# A fitted model's guesses for known or invented materials (not calculations)

Crystal  Symmetry  Case  Theory  Migration energy ΔEm [eV]
Ba3HfO9Ti2  P-3m1  V_Ba migration, ion charge: 3, path: the easiest  ML-r²SCAN on a learned potential's paths  4.58